ML-r²SCAN shifted to the HSE06 gap predicts that HfTiAg4Se4SO [R3m] has a double refraction at long wavelengths of 0.097.
ML-r²SCAN shifted to the HSE06 gap predicts that TmAg(SO4)2 [P-3m1] has a double refraction at long wavelengths of 0.0176.
ML-r²SCAN shifted to the HSE06 gap predicts that RbAgC2 [P4/mmm] has a double refraction at long wavelengths of 0.42.
ML-r²SCAN+U shifted to the HSE06 gap predicts that RbMnHfF7 [Cmcm] has a double refraction at long wavelengths of 0.0097.
ML-r²SCAN shifted to the HSE06 gap gives Na6Au4Br3F28 [P21/c] a double refraction at long wavelengths of 0.184.
ML-r²SCAN+rVV10 shifted to the HSE06 gap predicts that NaGdS4 [P4/nbm] has a double refraction at long wavelengths of 0.38.
ML-r²SCAN shifted to the HSE06 gap gives AgZr2TeO8 [C2/m] a double refraction at long wavelengths of 0.46.
ML-r²SCAN+rVV10 shifted to the HSE06 gap gives Cs2GeBr2F4 [I4/mmm] a double refraction at long wavelengths of 0.106.
ML-r²SCAN+rVV10 shifted to the HSE06 gap predicts that TiBrCl3 [C2/m] has a double refraction at long wavelengths of 0.155.
ML-r²SCAN shifted to the HSE06 gap gives Rb2LiTlF6 [R-3m] a double refraction at long wavelengths of 0.0092.
ML-r²SCAN+U shifted to the HSE06 gap predicts that K8Li4Sc3Ta3S18 [C2] has a double refraction at long wavelengths of 0.060.
ML-r²SCAN shifted to the HSE06 gap gives Al(IO3)3 [P2_1/c] a double refraction at long wavelengths of 0.122.